# ML estimates for materials that may not exist

formula	symmetry	method	ε(0)
Mn4P7PbO24	P1	ML-r2SCAN+U and HSE06	10.0